Estimated by a model fitted to DFT

Formula & Method & Work of separation [J/m²] \\
\hline
YCu$_5$(0001) (P6/mmm)/NbGe$_2$(0001) (P6$_2$22) & estimated r2SCAN+rVV10 & 3.52 \\
TmIn$_3$(100) (Pm$\bar{3}$m)/Fe(110) (Im$\bar{3}$m) & estimated r2SCAN+rVV10 & 2.53 \\